Estimates, from a fitted model

Columns: ML-estimated melting point [K]; ML-estimated thermal conductivity κ [W/(m K)]
Rb2LaI5, 842 0.49
ErCl, 1387 2.5
Gd0.8Er0.2Ir2, 2262 9
GaYbO3, 2213 6.0
Tb2La8Ge6SeC, 1778 0.9
IrZrK2Br9, 736 0.47
MoIn, 1580 26
YbK3F6, 1265 2.1